Estimates for ideal, clean interfaces

SrTiN2(001) on top of BaWO4(001) by ML-estimated r2SCAN+rVV10 -> work of separation W_sep 0.8 J m⁻²
Ta3S2(010) on top of Ru(10-10) by ML-estimated r2SCAN+rVV10 -> work of separation W_sep 1.8 J m⁻²
tetragonal MoO2(100) on top of NdZn(100) by ML-estimated r2SCAN+rVV10 -> work of separation W_sep 2.7 J m⁻²
RbLaO2(0001) on top of CaH2(100) by ML-estimated r2SCAN+rVV10 -> work of separation W_sep 0.3 J m⁻²